Values estimated by a neural network for possibly hypothetical materials:

ML-r²SCAN run on Ga in Ir at 450 K finished: Gibbs free energy of grain boundary segregation = -0.45 eV
ML-r²SCAN run on Te dissolved in Mo at 700 K finished: Gibbs free energy of grain boundary segregation = -1.34 eV
ML-r²SCAN run on P dissolved in Ti at 850 K finished: Gibbs free energy of grain boundary segregation = -0.66 eV
ML-r²SCAN run on N dissolved in Al at 900 K finished: Gibbs free energy of grain boundary segregation = -0.31 eV
ML-r²SCAN run on Pb dissolved in Ru at 800 K finished: Gibbs free energy of grain boundary segregation = -1.00 eV
ML-r²SCAN run on La dissolved in Rh at 850 K finished: Gibbs free energy of grain boundary segregation = -1.78 eV
ML-r²SCAN run on I dissolved in Ni at 450 K finished: Gibbs free energy of grain boundary segregation = -1.35 eV
ML-r²SCAN run on B dissolved in Ta at 900 K finished: Gibbs free energy of grain boundary segregation = -2.53 eV
ML-r²SCAN run on O dissolved in Ti at 400 K finished: Gibbs free energy of grain boundary segregation = -0.13 eV
ML-r²SCAN run on K dissolved in Ta at 850 K finished: Gibbs free energy of grain boundary segregation = -1.72 eV
ML-r²SCAN run on Zr dissolved in Ru at 600 K finished: Gibbs free energy of grain boundary segregation = -0.64 eV
ML-r²SCAN run on In dissolved in Cu at 450 K finished: Gibbs free energy of grain boundary segregation = -0.57 eV